{"formula": "Sc₆PSe₂S₃", "sg": "C2/m", "xc": "ML-r2SCAN meta-GGA", "predicted electronic band gap [eV]": 0.00}